# Values estimated by a neural network for possibly hypothetical materials

## cobalt ditelluride (20-1) surface [C2/m, monoclinic]
ML-RPBE results
adsorption energy of Cl by RPBE: 0.18 eV

## Mo2NiAs2S (101) surface [P-4, tetragonal]
ML-RPBE results
adsorption energy of H by RPBE: -0.42 eV

## Ga2Cu4Hf3 (11-21) surface [P-62m, hexagonal]
ML-r2SCAN results
adsorption energy of S by r2SCAN: -3.34 eV

## YbNiNb2 [P4/mmm], (110) surface
an ML model of the study of adsorption in HSE06+D4 (starting from r²SCAN+rVV10's structures) results
adsorption energy of C by HSE06+D4: 0.72 eV

## WLaB4 (131) surface [Cmmm, orthorhombic]
ML-RPBE results
adsorption energy of N by RPBE: -1.66 eV

## Mn8Si [R-3], (0001) surface
ML-RPBE results
adsorption energy of O by RPBE: -1.17 eV

## Pd6Ag10GaAlY6 (001) surface [Immm, orthorhombic]
ML-r2SCAN results
adsorption energy of NH3 by r2SCAN: -1.03 eV

## Pt4K2As2P (001) surface [I-4m2, tetragonal]
an ML model of the study of adsorption in HSE06 (starting from r²SCAN's structures) results
adsorption energy of NH3 by HSE06: -0.55 eV